Estimates, from a fitted model

For each compound: ML-estimated volume per atom [Å³]; ML-estimated shear modulus [GPa]
F7GeRb3 17.28, 13
P2Sc2Sn 20.1, 45
ClLi3O4Se 13.34, 21
Cu2H7O9PSr (#14) 9.35, 29
SnY2Zn5 (#63) 19.61, 48
CuNiS2Tl 18.62, 21
H2BBrC6F2 13.77, 5.1
Ag3F6V 13.95, 12
BaMg5 29.3, 17
Al2LaO5 11.94, 76
Bi2BrClO8Se 16.72, 17
As2MgO7Sr 13.19, 41
H2CaSiIO 19.76, 13
Lu6BiO12 13.28, 70
BaClH4NO5 12.41, 10
SnPb2S4 (P21/c) 25.4, 17